Estimates for ideal, clean interfaces

We ran ML-r2SCAN+rVV10 on I4/mcm V5Si3(101) on Pnnm OsSb2(010) (remark: this method failed a lab check: work of separation) and found that its work of separation is 2.6 J/m².
We ran ML-r2SCAN+rVV10 on fcc Pd(100)/fcc Au(111) and found that its work of separation is 3 J/m².
When tetragonal Ta5Si3(110)/rhombohedral RbLaO2(0001) is calculated with ML-r2SCAN+rVV10 (remark: this method failed a lab check: work of separation), the work of separation is 0.5 J/m².
We ran ML-r2SCAN+rVV10 on P42/mnm RuO2(100) on P-3m1 Ag2F(01-11) and found that its work of separation is 1.3 J/m².
When P63/mmc Co(0001) on Im-3m K(111) is calculated with ML-r2SCAN+rVV10, the work of separation is 1.2 J/m².
When cubic MgAu(110)/orthorhombic LaGaO3(100) is calculated with ML-r2SCAN+rVV10 (remark: this method failed a lab check: work of separation), the work of separation is 1.5 J/m².
When hexagonal Cd(0001)/chalcopyrite CuAlTe2(001) is calculated with ML-r2SCAN+rVV10 (remark: this method failed a lab check: work of separation), the work of separation is 0.4 J/m².
When MoSi2-type TaNi2(110)/cubic Pd3Sn(110) is calculated with ML-r2SCAN+rVV10, the work of separation is 3.9 J/m².
We ran ML-r2SCAN+rVV10 on antifluorite Ir2P(110)/pyroxene-type BiGaO3(001) (remark: this method failed a lab check: work of separation) and found that its work of separation is 1.1 J/m².
When orthorhombic PtGe2(010)/hexagonal VB2(10-12) is calculated with ML-r2SCAN+rVV10, the work of separation is 3.5 J/m².
When Immm V3B4(112) on I222 Ag2BaSnSe4(010) is calculated with ML-r2SCAN+rVV10 (remark: this method failed a lab check: work of separation), the work of separation is 1.6 J/m².
We ran ML-r2SCAN+rVV10 on P63/mmc Pt2Si3(0001) on P63/mmc BaAgP(0001) (remark: this method failed a lab check: work of separation) and found that its work of separation is 0.9 J/m².
When rhombohedral AlF3(11-20)/trigonal Te(10-10) is calculated with ML-r2SCAN+rVV10, the work of separation is 0.2 J/m².
When C15 YRh2(110)/cubic ZrO2(110) is calculated with ML-r2SCAN+rVV10 (remark: this method failed a lab check: work of separation), the work of separation is 2.4 J/m².
We ran ML-r2SCAN+rVV10 on cubic NaCl(100)/orthorhombic antiperovskite Ba3GeO(010) and found that its work of separation is 0.5 J/m².
We ran ML-r2SCAN+rVV10 on fluorite-type PrH2(110)/chalcopyrite MgGeP2(110) (remark: this method failed a lab check: work of separation) and found that its work of separation is 1.8 J/m².